ML estimates for materials that may not exist

With ML-HSE06 with spin-orbit coupling, we obtain for rhombohedral CaGe3Te4 (R-3m, rhombohedral) a predicted band gap of 0.76 eV. With ML-r²SCAN+rVV10, we obtain for melt-quenched amorphous Al0.84Ti0.1Si0.06O1.58 (remark: a learned potential made the glass) a density of 3.22 g/cm³. With ML-r²SCAN+rVV10, we obtain for Pm-3m HfIr3(100) on Pn-3m SiC2N4(100) (remark: this method failed a lab check) a work of separation of 2.07 J/m². Calculations on tetragonal Ba3OSe4W (P4/mmm, tetragonal) with ML-r2SCAN meta-GGA yield a predicted band gap of 0.00 eV. Calculations on a (001)-oriented monoclinic AuF6Zn surface (P2_1/c, monoclinic) (from the bulk band edges) with ML-r2SCAN meta-GGA yield an ionization potential of 9.18 eV. Calculations on rhombohedral Co2NiO24Sn3V6 (R3, rhombohedral) with ML-r²SCAN+U yield a predicted band gap of 2.52 eV. Calculations on a (110)-oriented tetragonal CsInS2 surface (I-42d, tetragonal) with ML-r2SCAN meta-GGA yield an ionization potential of 5.16 eV. Calculations on tetragonal B6Ni7Pd7 (I4/mmm, tetragonal) with ML-DFT (PBEsol) yield a resistivity at 300 K of 15.1 μΩ cm. Calculations on melt-quenched amorphous Pb0.53La0.47O1.23 with ML-r²SCAN with HSE06's shift (remark: a learned potential made the glass; this method failed a lab check) yield a predicted Tauc gap of 2.65 eV. With ML-HSE06 hybrid DFT, we obtain for rhombohedral O11V2W2 (R-3m, rhombohedral) a predicted band gap of 2.35 eV. With ML-HSE06 hybrid DFT, we obtain for monoclinic Mn3S4Te5TiZn5 (P2_1/m, monoclinic) an electronic permittivity of 6.77. Calculations on a Fe-for-Dy substitution in rhombohedral RbDyS₂ (R3̄m) with ML-DD-RSH-CAM (remark: further charges may be stable; 4f levels left out) yield a transition level above valence band (0/-1) of 1.85 eV. With an ML model of the study of a defect (r²SCAN, against HSE06's band edges), we obtain for Pm on Hf's site in MgHfN2 (I41/amd) (remark: further charges may be stable) a defect's formation energy in mid-gap, under the growth that favours it of 1.93 eV. Calculations on Nb as a dilute alloying solute in alpha-aluminum with ML-r2SCAN meta-GGA yield a heat of solution from its element of -1.10 eV. With ML-r²SCAN with HSE06 band edges, we obtain for Cu vacancy in BaLaCuSe3 (Pnma) (in the growth that favours it most) (remark: further charges may be stable) a formation energy with Fermi level in mid gap of 0.07 eV. With ML-r2SCAN meta-GGA, we obtain for monoclinic B3GeHf2Ni27Pa6 (Cm, monoclinic) a predicted band gap of 0.00 eV. With ML-r2SCAN meta-GGA, we obtain for the (10-10) surface of CaPt (P63/m) a surface energy of 0.89 J/m². With ML-r²SCAN+rVV10 with HSE06 band edges, we obtain for an InSe(0001) [P6_3/mmc]/PbTe(110) stack a valence offset (film less substrate) of -0.87 eV. With ML-HSE06+SOC, we obtain for ZnSe0.75S0.25/Ge on GaAs(001) (remark: this method failed a lab check) an electron barrier from the first layer into the second of -0.09 eV. Calculations on the NbIr3/ZnTe(110) interface with ML-r²SCAN with HSE06 band edges (remark: this method failed a lab check) yield an electron barrier of 1.07 eV. Calculations on Pm-3m NiAl(111) on P21/m V2O5(001) with ML-r²SCAN+rVV10 (remark: this method failed a lab check) yield a work of separation of 2.43 J/m². With ML-r²SCAN+rVV10, we obtain for monoclinic AgCl6K2Y (P2_1/c, monoclinic) a mean electron effective mass of 1.17 electron masses. With ML-r2SCAN meta-GGA, we obtain for orthorhombic O7SrTe2 (Imma, orthorhombic) a bulk modulus of 112 GPa. Calculations on a (0001)-oriented trigonal N3Si3Y2Zr4 surface (P-3m1, trigonal) with an ML model of the study of adsorption in HSE06+D4 (starting from r²SCAN's structures) yield an adsorption energy of O by HSE06+D4 of -2.61 eV.